Surrogate-model predictions

{"compound": "Ti₃SiC₂(10-12) (P6₃/mmc) covered by HfN(100) (Fm-3m)", "method": "surrogate r2SCAN+rVV10", "separation work [J/m^2]": 3.1}
{"compound": "R-3m Bi(0001) on Im-3m W(110)", "method": "surrogate r2SCAN+rVV10", "separation work [J/m^2]": 1.5}
{"compound": "Pd₂Ge(10-10) (P-62m) covered by SrSn(010) (Cmcm)", "method": "surrogate r2SCAN+rVV10", "separation work [J/m^2]": 1.6}
{"compound": "NiSi₃P₄(102) (I-42m) covered by ZrO₂(100) (Pca2₁)", "method": "surrogate r2SCAN+rVV10", "separation work [J/m^2]": 0.9}
{"compound": "Rh₂P(111) (Fm-3m) covered by Ru₇B₃(0001) (P6₃mc)", "method": "surrogate r2SCAN+rVV10", "separation work [J/m^2]": 3.7}
{"compound": "InSe(0001) (R3m) covered by LaMg₃(110) (Fm-3m)", "method": "surrogate r2SCAN+rVV10", "remark": "this method failed a lab check: work of separation", "separation work [J/m^2]": 1}
{"compound": "Ti₃AlC₂(0001) (P6₃/mmc) covered by MnIr(112) (P4/mmm)", "method": "surrogate r2SCAN+rVV10", "separation work [J/m^2]": 4.6}
{"compound": "CdS(100) (F-43m) covered by Ba₂In₂O₅(100) (Ima2)", "method": "surrogate r2SCAN+rVV10", "separation work [J/m^2]": 2.3}